Estimates for ideal, clean interfaces

ML-predicted r²SCAN+rVV10 run on Fm-3m Au(100) on P-4m2 InGaP2(001) [zincblende (100)] (remark: this method failed a lab check: work of separation) finished: work of separation (WoS) = 1.45 J/m²
ML-predicted r²SCAN+rVV10 run on P-3m1 Ge2As2Te5 (0001) on I41/amd Mg2NF (101) finished: work of separation (WoS) = 0.44 J/m²
ML-predicted r²SCAN+rVV10 run on Pm-3m PrCd (111) on Fm-3m Al (111) finished: work of separation (WoS) = 1.97 J/m²
ML-predicted r²SCAN+rVV10 run on Fm-3m Ac(111) on Pm-3m ErMg(111) finished: work of separation (WoS) = 1.77 J/m²
ML-predicted r²SCAN+rVV10 run on Cmc21 Zn2PN3 (100) on P42/mnm Bi2MgO6 (101) finished: work of separation (WoS) = 2.22 J/m²
ML-predicted r²SCAN+rVV10 run on P-6m2 NbN (10-12) on Fm-3m GeTe (110) (remark: this method failed a lab check: work of separation) finished: work of separation (WoS) = 2.43 J/m²
ML-predicted r²SCAN+rVV10 run on Fm-3m Pb (111) on F-43m SiC (100) (remark: this method failed a lab check: work of separation) finished: work of separation (WoS) = 2.69 J/m²
ML-predicted r²SCAN+rVV10 run on Pm-3m TaIr3 (110) on Fm-3m Na2S (110) (remark: this method failed a lab check: work of separation) finished: work of separation (WoS) = 1.52 J/m²
ML-predicted r²SCAN+rVV10 run on R3m GeTe (11-20) on Pm-3m CsPbBr3 (100) finished: work of separation (WoS) = 0.33 J/m²
ML-predicted r²SCAN+rVV10 run on Pm-3m HoHg (111) on P-6m2 WC (10-10) finished: work of separation (WoS) = 3.21 J/m²
ML-predicted r²SCAN+rVV10 run on Im-3m W (110) on P21/c Co2Al9 (101) finished: work of separation (WoS) = 4.28 J/m²
ML-predicted r²SCAN+rVV10 run on Pm-3m HfRu (111) on P42/mnm CoGa3 (111) finished: work of separation (WoS) = 4.4 J/m²
ML-predicted r²SCAN+rVV10 run on P4/mmm CoPt (100) on Pmmn Ag3Sn (100) finished: work of separation (WoS) = 2.99 J/m²
ML-predicted r²SCAN+rVV10 run on R-3m RbNdS2 (0001) on Pnna GeAsSe (001) finished: work of separation (WoS) = 0.27 J/m²
ML-predicted r²SCAN+rVV10 run on Tl(0001) on MoO2(100) (tugarinovite structure) (remark: this method has passed no lab check, and failed one on pairs that react) finished: interfacial cleavage energy = 0.74 J/m²
ML-predicted r²SCAN+rVV10 run on P-3m1 AgScSe2(0001) on Fd-3m Ge(100) finished: work of separation (WoS) = 1.32 J/m²
ML-predicted r²SCAN+rVV10 run on Rh (001) in contact with BaWO4 (101) (remark: this method failed a lab check: a work of adhesion's change between two substrates) finished: interfacial cleavage energy = 0.86 J/m²
ML-predicted r²SCAN+rVV10 run on P42/mnm TaO2(100) on Fm-3m LiI(100) (remark: this method failed a lab check: work of separation) finished: work of separation (WoS) = 0.35 J/m²
ML-predicted r²SCAN+rVV10 run on Pm-3m VRh3 (110) on Fm-3m MnSe (100) (remark: this method failed a lab check: work of separation) finished: work of separation (WoS) = 2.49 J/m²
ML-predicted r²SCAN+rVV10 run on Sr (001) in contact with LaAlO3 (10−14) (remark: this method failed a lab check: a work of adhesion's change between two substrates) finished: interfacial cleavage energy = 0.99 J/m²
ML-predicted r²SCAN+rVV10 run on Ia-3 In2O3 (110) on Fd-3m ZnAl2O4 (110) finished: work of separation (WoS) = 1.8 J/m²
ML-predicted r²SCAN+rVV10 run on P63/mmc Hf (10-10) on Pnma Ca2Sn (100) (remark: this method failed a lab check: work of separation) finished: work of separation (WoS) = 1.99 J/m²
ML-predicted r²SCAN+rVV10 run on P63/mmc CuS(0001) on Imm2 Cu2GeTe3(101) finished: work of separation (WoS) = 1.07 J/m²
ML-predicted r²SCAN+rVV10 run on P4/mmm BaNb7O9 (001) on Fm-3m Ag (111) finished: work of separation (WoS) = 1.07 J/m²
ML-predicted r²SCAN+rVV10 run on Cmcm ScSi (010) on I4/mcm Ir3Si (101) finished: work of separation (WoS) = 3.91 J/m²
ML-predicted r²SCAN+rVV10 run on P-6m2 WC (10-10) on I-42d CuBSe2 (110) (remark: this method failed a lab check: work of separation) finished: work of separation (WoS) = 1.31 J/m²
ML-predicted r²SCAN+rVV10 run on Fd-3m LaRh2(100) on Im-3m Fe(110) finished: work of separation (WoS) = 3.44 J/m²
ML-predicted r²SCAN+rVV10 run on R-3c Ni3C (01-12) on Pna21 BeSiN2 (010) (remark: this method failed a lab check: work of separation) finished: work of separation (WoS) = 2.9 J/m²
ML-predicted r²SCAN+rVV10 run on Fm-3m ThSe (100) on P42/mnm SnO2 (110) (remark: this method failed a lab check: work of separation) finished: work of separation (WoS) = 3.32 J/m²
ML-predicted r²SCAN+rVV10 run on Fm-3m YB12 (111) on R-3m Y2C (0001) finished: work of separation (WoS) = 4.3 J/m²
ML-predicted r²SCAN+rVV10 run on P4/mmm FeNi (100) on Im-3m Ir3Ge7 (110) finished: work of separation (WoS) = 3.22 J/m²
ML-predicted r²SCAN+rVV10 run on Cmcm BaPd (111) on P-6m2 LiPd (10-11) finished: work of separation (WoS) = 1.47 J/m²